Machine-learning estimates, not calculations

When Ir₂P(100) [Fm3̄m] on top of Zr₃Te(110) [I4̄] is calculated with ML-predicted r2SCAN+rVV10, the work of interfacial separation is 6.25 J/m².

We ran ML-predicted r2SCAN+rVV10 on TaN(112̄0) [P6̄m2] on top of TiN(100) [Fm3̄m] and found that its work of interfacial separation is 3.39 J/m².

We ran ML-predicted r2SCAN+rVV10 on Pd₂₀Te₇(112̄0) [R3̄] on top of MnIr(110) [P4/mmm] and found that its work of interfacial separation is 3.4 J/m².

We ran ML-predicted r2SCAN+rVV10 on Hf₂Ge(101) [I4/mcm] on top of Rb₂PtC₂(101̄0) [P3̄m1] (remark: this method failed a lab check: work of separation) and found that its work of interfacial separation is 0.38 J/m².

We ran ML-predicted r2SCAN+rVV10 on Mo(111) [Im3̄m] on top of KHoS₂(101̄1) [R3̄m] (remark: this method failed a lab check: work of separation) and found that its work of interfacial separation is 1.5 J/m².

We ran ML-predicted r2SCAN+rVV10 on P63/mmc TiSe(10-10) on P63/mmc Be(0001) and found that its work of interfacial separation is 1.15 J/m².

When RbHoS₂(101̄1) [R3̄m] on top of Rb₂HgO₂(101) [I4/mmm] is calculated with ML-predicted r2SCAN+rVV10, the work of interfacial separation is 0.66 J/m².

We ran ML-predicted r2SCAN+rVV10 on TaC(100) [Fm3̄m] on top of Ti₃SiC₂(101̄2) [P6₃/mmc] and found that its work of interfacial separation is 3.09 J/m².

We ran ML-predicted r2SCAN+rVV10 on MoO₂(101̄) [P2₁/c] on top of CoF₂(101) [P4₂/mnm] (remark: this method failed a lab check: work of separation) and found that its work of interfacial separation is 2.27 J/m².

When P4/mmm TaRu(101) on Pm-3m YMg(110) is calculated with ML-predicted r2SCAN+rVV10, the work of interfacial separation is 3.19 J/m².

When Ta₄AlC₃(0001) [P6₃/mmc] on top of LaS(100) [Fm3̄m] is calculated with ML-predicted r2SCAN+rVV10, the work of interfacial separation is 1.91 J/m².

When Pd₄Se(001) [P4̄2₁c] on top of PrPt₂(100) [Fd3̄m] is calculated with ML-predicted r2SCAN+rVV10, the work of interfacial separation is 3.95 J/m².

When NbC(100) [Fm3̄m] on top of Cu₂CdGeS₄(010) [Pmn2₁] is calculated with ML-predicted r2SCAN+rVV10 (remark: this method failed a lab check: work of separation), the work of interfacial separation is 0.91 J/m².

We ran ML-predicted r2SCAN+rVV10 on the Cu(111)/RuB₂(210) (ruthenium diboride type) interface (remark: this method has passed no lab check, and failed one on pairs that react) and found that its work of separation (WoS) is 3.05 J/m².

We ran ML-predicted r2SCAN+rVV10 on MgPd(110) [Pm3̄m] on top of BN(0001) [P6₃/mmc] (remark: this method failed a lab check: work of separation) and found that its work of interfacial separation is 0.37 J/m².

When ZnAs(001) [Pbca] on top of BaGeO₃(001) [P2₁2₁2₁] is calculated with ML-predicted r2SCAN+rVV10, the work of interfacial separation is 0.67 J/m².

When Ir(100) [Fm3̄m] on top of NbTe₂(201̄) [C2/m] is calculated with ML-predicted r2SCAN+rVV10, the work of interfacial separation is 2.01 J/m².

When P4/nmm Ta2Se(001) on P41212 Ti5Si4(101) is calculated with ML-predicted r2SCAN+rVV10, the work of interfacial separation is 1.09 J/m².

We ran ML-predicted r2SCAN+rVV10 on the CuZn(110)/HfC(001) (rock salt type) interface (remark: this method has passed no lab check, and failed one on pairs that react) and found that its work of separation (WoS) is 2.23 J/m².

When TaC(100) [Fm3̄m] on top of HfSe₃(101) [P2₁/m] is calculated with ML-predicted r2SCAN+rVV10 (remark: this method failed a lab check: work of separation), the work of interfacial separation is 0.96 J/m².

When NiSi₂(110) [Fm3̄m] on top of Rh(100) [Fm3̄m] is calculated with ML-predicted r2SCAN+rVV10, the work of interfacial separation is 4.68 J/m².

We ran ML-predicted r2SCAN+rVV10 on MgWO₄(010) [P2/c] on top of ScAlO₃(110) [Pnma] and found that its work of interfacial separation is 1.42 J/m².

When CoPt(001) [P4/mmm] on top of ZrSi(111) [Cmcm] is calculated with ML-predicted r2SCAN+rVV10, the work of interfacial separation is 4.41 J/m².

When ZrB₁₂(100) [Fm3̄m] on top of YB₁₂(100) [Fm3̄m] is calculated with ML-predicted r2SCAN+rVV10, the work of interfacial separation is 5.4 J/m².

We ran ML-predicted r2SCAN+rVV10 on Cu₃Al(001) [Pmmn] on top of RuAl₂(101) [Fddd] (remark: this method failed a lab check: work of separation) and found that its work of interfacial separation is 3.44 J/m².

We ran ML-predicted r2SCAN+rVV10 on Au(100) [Fm3̄m] on top of Cu₂CdSnTe₄(001) [I4̄2m] (remark: this method failed a lab check: work of separation) and found that its work of interfacial separation is 1.11 J/m².

We ran ML-predicted r2SCAN+rVV10 on ThRh₃(110) [Pm3̄m] on top of Ti₅Si₃(101̄0) [P6₃/mcm] and found that its work of interfacial separation is 5.39 J/m².

We ran ML-predicted r2SCAN+rVV10 on Fm-3m Pb(100) on R-3m CuInO2(01-12) (remark: this method failed a lab check: work of separation) and found that its work of interfacial separation is 0.73 J/m².

When Co₂B(211) [I4/mcm] on top of Bi(011̄2) [R3̄m] is calculated with ML-predicted r2SCAN+rVV10, the work of interfacial separation is 2.25 J/m².

We ran ML-predicted r2SCAN+rVV10 on Pnma SnSe(100) on P63/m PrBr3(10-10) and found that its work of interfacial separation is 0.25 J/m².

When TiN(100) [Fm3̄m] on top of Ga₄GeO₈(001) [C2/m] is calculated with ML-predicted r2SCAN+rVV10 (remark: this method failed a lab check: work of separation), the work of interfacial separation is 1.69 J/m².

We ran ML-predicted r2SCAN+rVV10 on Ag₂F(101̄0) [P3̄m1] on top of NbN(101̄2) [P6̄m2] and found that its work of interfacial separation is 4.08 J/m².